Machine-learning estimates for materials that may not exist (not first-principles results).

- 40.8P2O5-43.7HfO2-15.5SiO2 glass (mol%): ML-r2SCAN+rVV10 (remark: a learned potential made the glass) Young's modulus 66 GPa